Estimates from a network trained on simulations for possibly hypothetical materials (not first-principles results)

With ML-r²SCAN+rVV10 with HSE06 band edges, we obtain for cubic silver bromide (110) deposited on tetragonal Ba$_2$OTe(001) a VBM of AgBr relative to Ba$_2$OTe of -0.3 eV. Calculations on the (001) facet of LiAg$_5$Zn$_4$ (space group P-1) with an ML model of the study of adsorption in HSE06+D4 (starting from r²SCAN's structures) yield a CO adsorption energy (HSE06+D4) of -0.4 eV.